ML estimates for real and hypothetical materials.

ML-r2SCAN predicts that orthorhombic Sr$_{3}$La$_{3}$Si$_{4}$ (Amm2, no. 38) has an elastic constant (C12) of 27 GPa.
ML-r2SCAN predicts that tetragonal SrRhPtSi$_{2}$ (I$\bar{4}$m2, no. 119) has a resistivity times mean free path along worst axis of 15.4 ×10⁻¹⁶ Ω m².
ML-r2SCAN gives Mg9Cu2Re4 (P-6m2) a reflectance (650 nm) of 60.3 %.
ML-r²SCAN+rVV10 shifted to the HSE06 gap gives monoclinic Rb$_{6}$SeS$_{3}$Br$_{14}$ (P2$_{1}$, no. 4) an efficiency of an ideal solar cell 0.5 μm thick by direct absorption of 7.1 %.